# Surrogate-model predictions for known or invented materials (not first-principles results)

Q: What does ML-r²SCAN give for triclinic TaGa2SiPdRh (#1)?
A: The absorption cross section per particle volume (C_abs/V) for a small sphere immersed in water, 700 to 1350 nm is 4.47 μm²/μm³.

Q: What does ML-r²SCAN give for rhombohedral K3Sc3ZrTe8 (#166)?
A: The estimated direct band gap with SOC is 0.41 eV.